Estimates from a network trained on simulations for materials that may not exist (not calculations)

When In(101)/BaWO₄(101) is calculated with ML-r2SCAN+rVV10 with HSE06 band edges, the barrier height ΦBn is 2.2 eV. When W(110) on Li2O(110) (antifluorite structure) is calculated with ML-r2SCAN+rVV10 with HSE06 band edges, the barrier height ΦBn is 2.9 eV.